ZnGeP2 in I-42d, Ge and P on each other's sites, charge: 0
functional: ML-DFT (r2SCAN)
swap energy ΔE$_{swap}$ for two nearby atoms: 1.40 eV

Ca$_2$Al$_7$ in R$\bar{3}$m, (11$\bar{2}$0)-oriented surface
functional: ML-DFT (r2SCAN)
specific surface energy: 0.91 J/m^2

film of NaCl(110) [Fm$\bar{3}$m] on SrS(100) [Fm$\bar{3}$m]
functional: ML-r²SCAN+rVV10
remark: this method failed a lab check
work of separation (WoS): 0.44 J/m^2

amorphous W42Cu41Te17 oxide
functional: ML-DFT (r2SCAN)
remark: a learned potential made the glass
static dielectric constant ε$_0$: 13.1

scandium in P6$_3$/mmc, dilute Ru solute
functional: ML-DFT (r2SCAN)
enthalpy of solution from the pure element: -0.34 eV

Nb$_4$CoAl$_5$ in P4/mmm, (210)-oriented surface
functional: ML-DFT (r2SCAN)
E$_{vac}$ − E$_F$: 4.20 eV

ErCr2Si2 in I4/mmm
functional: ML-PBEsol+SOC
resistivity ρ at 300 K: 37.6 μΩ-cm

Pd$_6$Pt$_3$Ba in P2$_1$/m, Pt and Ba on each other's sites, charge: 0
functional: ML-DFT (r2SCAN)
swap energy ΔE$_{swap}$ for two nearby atoms: 2.62 eV

Sn$_3$ZrO$_8$ in P2/c
functional: ML-hybrid DFT (HSE06)
estimated band gap: 4.02 eV

amorphous B$_{30}$Co$_{37}$Fe$_{28}$Si$_5$
functional: ML-DFT (r2SCAN)
remark: a learned potential made the glass
material density: 7.43 g/cm^3

Ba2Ca(AlO3)2 in R-3m, (0001) surface, from the bulk band edges
functional: ML-DFT (r2SCAN)
ionization potential: 3.75 eV

LiEu$_3$Cu$_2$Ni$_{24}$ in R3m
functional: ML-DFT (r2SCAN)
plasma frequency ω$_p$: 2.66 eV

MgZn$_6$V$_{12}$O$_{24}$ in P1
functional: ML-r²SCAN+U
estimated band gap: 0.80 eV

Ca$_2$MgSb$_2$ in P2$_1$
functional: ML-r²SCAN and r²SCAN+rVV10
static dielectric constant: 16.4

AgMg$_2$InS$_4$ in I$\bar{4}$2m
functional: ML-r²SCAN+rVV10
remark: without LO-TO splitting
highest optical phonon frequency at Γ: 351 cm⁻¹

amorphous SiO$_2$/HfO$_2$ with a mixed-oxide dipole layer (75% Sm, 25% Dy)
functional: ML-DFT (r2SCAN)
remark: a learned potential made the glass; this method failed a lab check; the HfO2 is largely crystalline
threshold voltage shift: -0.474 V